- Y3PTe2 in C2/m: ML-HSE06 predicted band gap 0.0 eV
- Ti(0001) deposited on MoSe₂(0001): ML-r2SCAN+rVV10 with HSE06 band edges (remark: this method failed a lab check) electron barrier 0.6 eV
- rhombohedral Ba₈Zn₉Ag₁₂B₃Ir₂ in No. 166, (0001) surface: ML-r2SCAN+rVV10 surface energy 0.7 J/m²
- interface of PbTiO₃ with K₀.₅Ag₀.₅Nb₀.₇₅Sb₀.₂₅O₃, coherently strained to (001)-oriented SrZr₀.₇₅Ge₀.₂₅O₃: an ML model of a dielectric-dependent hybrid with spin–orbit coupling (remark: this method failed a lab check) electron barrier from the first layer into the second -0.3 eV
- cubic HgSc₂O₄ in No. 227: ML-HSEsol energy of formation -2.7 eV per atom
- interface of SrHfO₃ with Sr₀.₅Ba₀.₅TiO₃, coherently strained to (001)-oriented GdScO₃: an ML model of a dielectric-dependent hybrid with spin–orbit coupling (remark: this method failed a lab check) hole barrier from the first layer into the second -0.8 eV
- rhombohedral CaFe₃CoRhO₈ in No. 166: ML-r2SCAN+U shear modulus 63 GPa
- tetragonal Ca₂YGa₂N₃ in No. 139: ML-r²SCAN plasma frequency 3.4 eV
- Cs4MnHgIrPbCl12 in P21/c: ML-r2SCAN+U+rVV10 hole mass 2.0 m_e
- Ti₂N/diamond(110) Schottky junction: ML-r2SCAN with HSE06 band edges (remark: this method failed a lab check) electron barrier 4.3 eV
- WN/AlGaSb₂(110) Schottky junction: ML-r²SCAN interface energy -1.2 J/m²
- tetragonal Er₂Cd₂S₅ in No. 122, S on the Cd site (S_Cd): ML-r2SCAN+rVV10 with HSE06 band edges (remark: further charges may be stable; 4f levels left out) transition level above valence band (+1/0) 0.7 eV
- K3Gd(PO4)2 in P21/m: ML-HSE06 predicted band gap 6.8 eV
- film of MgBe₂N₂(0001) on AgScO₂(011̄2): ML-r2SCAN+rVV10 with HSE06 band edges valence offset (film less substrate) 0.9 eV
- film of Bi₂Te₂S(0001) on As₂Se₃(010): ML-r2SCAN+rVV10 with HSE06 band edges valence offset (film less substrate) 0.2 eV
- ZrC(100) deposited on Cu₂HgGeS₄(110): ML-r2SCAN+rVV10 with HSE06 band edges (remark: this method failed a lab check) electron barrier 0.4 eV